Values estimated by a neural network for possibly hypothetical materials.

Ba7CoV6O21Cl4 (space group Cmcm) by ML-r2SCAN+U → bulk modulus 60 GPa
CdGa10O16 (space group R3m) by ML-r²SCAN → bulk modulus 189 GPa
RaV2OSe2 (space group P-3m1) by ML-r²SCAN → bulk modulus 72 GPa
Ag4TeSe (space group Amm2) by ML-r²SCAN → bulk modulus 47.8 GPa